{"formula": "Pnma NdScO3 (001)/P4mm PbTiO3 (210) heterojunction", "xc": "ML-r2SCAN+rVV10 with HSE06 band edges", "remark": "4f levels left out", "valence offset (film less substrate) [eV]": -0.9}
{"formula": "Fm-3m Ni (111)/R-3m Ba3V2O8 (0001) interface", "xc": "ML-r2SCAN+rVV10 with HSE06 band edges", "remark": "this method failed a lab check", "electron barrier [eV]": 1.8}
{"formula": "La3Pt4Zn4", "sg": "Immm", "xc": "ML-r²SCAN", "bulk modulus [GPa]": 101}
{"formula": "I4/mmm Pt2Si (112)/Pnma LaYO3 (100) interface", "xc": "ML-r2SCAN+rVV10 with HSE06 band edges", "remark": "this method failed a lab check", "electron barrier [eV]": 3.3}
{"formula": "Nb (110)/bixbyite-structured Y2O3 (110) interface", "xc": "ML-r2SCAN+rVV10 with HSE06 band edges", "electron barrier [eV]": 1.5}
{"formula": "ML MoSSe (Se side down) contacted by Al (111)", "xc": "ML-r2SCAN+rVV10 with HSE06 band edges", "remark": "this method failed a lab check", "electron barrier [eV]": 0.7}
{"formula": "CuPtO2", "sg": "R-3m", "xc": "ML-HSE", "estimated band gap [eV]": 0.2}
{"formula": "Rb2TcI6", "sg": "Fm-3m", "xc": "ML-r2SCAN+rVV10", "remark": "without LO-TO splitting", "highest zone-center phonon frequency [cm⁻¹]": 190}